Machine-learning estimates, not calculations

crystal & space group & system & functional & remark & result \\
\hline
rutile TiO2 & - & single Ti vacancy next to a single Re atom replacing Ti & ML-estimated HSE06 & shallow levels aren't counted & thermodynamic charge transition level (+3/-1) from the valence band 0.85 eV \\
4H-SiC & P63mc & Ge at a C site next to a vacancy on the C site & ML-predicted HSE06 & shallow levels aren't counted & thermodynamic -1/-2 level above the valence band 2.73 eV \\
β-Si3N4 & - & nearest-neighbour pair of the O interstitial and substitutional Cd on the Si site & surrogate HSE06 & shallow levels aren't counted & transition level above valence band (-1/-2) 1.92 eV \\
α-quartz SiO2 & - & complex of the H_i defect and Be on the Si sublattice at nearest-neighbour separation & ML-estimated HSE06 & shallow levels aren't counted & ε(+1/0) referenced to the valence band edge 0.83 eV \\
HfSiO4 & I41/amd & La_Hf substitution next to Y in place of one Si atom & ML-estimated HSE06 & shallow levels aren't counted & transition level above valence band (0/-1) 1.02 eV \\
monoclinic ZrO2 & - & Na_i defect with Al substituting for Zr as its nearest neighbour & ML-estimated HSE06 & shallow levels aren't counted & ε(+1/0) above the valence band maximum 0.7 eV \\
monoclinic HfO2 & P21/c & nearest-neighbor pair of a Ta_Hf substitution and a Se_O substitution & ML-estimated HSE06 & shallow levels aren't counted & transition level above valence band (+1/0) 4.38 eV \\
bixbyite In2O3 & - & nearest-neighbour configuration of substitutional Cl on the O site and S occupying one O site & estimated HSE06 & shallow levels aren't counted & transition level above valence band (+5/+3) 0.56 eV \\
2H-MoS2 & - & complex of an interstitial F atom and one Si atom in place of a host Mo atom at nearest-neighbour separation & ML-predicted HSE06 & shallow levels aren't counted & position of the -1/-2 level above the VBM 0.89 eV \\
wurtzite AlN & P63mc & nearest-neighbour configuration of an interstitial Co atom and Cl on the N sublattice & ML-HSE06 & shallow levels aren't counted & energy of the +3/+2 transition above the valence band top 3.16 eV \\